Crystal  Symmetry  System  Functional  Remark  Result
CsFrS8Sb4  Aem2  -  ML-r2SCAN+rVV10  -  bulk elastic modulus 20 GPa
Au2S3Si  Cmc21  S_{Si}, in the growth that favours it most  ML-r2SCAN with HSE06 band edges  further charges may be stable  ΔHf (EF = E_VBM + Eg/2) 2.6 eV
Zr-Ta-Sc-Y-O glass (cation ratio Zr:Ta:Sc:Y = 36:36:14:14)  -  -  ML-r2SCAN+rVV10  a learned potential made the glass  elastic modulus (E) 119 GPa
Ag9Nb3Se2SiTe12  P-43m  H_{i}  an ML model of the study of a defect (r2SCAN+rVV10, against HSE06's band edges)  further charges may be stable  mid-gap defect formation energy in the most favourable chemical-potential limit 1.6 eV
FeTe in bilayer form  -  -  ML-r2SCAN+rVV10  this method failed a lab check  separation energy per unit area 0.32 J m-2
amorphous Ta59Ni41 oxide  -  -  ML-r2SCAN with HSE06's shift  a learned potential made the glass; this method failed a lab check  estimated optical band gap Eg from the Tauc plot 4.5 eV
NaO7V3  Pnma  -  ML-r2SCAN+U+rVV10  -  bulk elastic modulus 51 GPa
Zn0.625Cd0.375Se0.4375Te0.5625/InGaAs (50% In), strained to GaAs (001)  -  -  ML-HSE06 + SOC  this method failed a lab check  Ev(Zn0.625Cd0.375Se0.4375Te0.5625) - Ev(In0.5Ga0.5As) -0.1 eV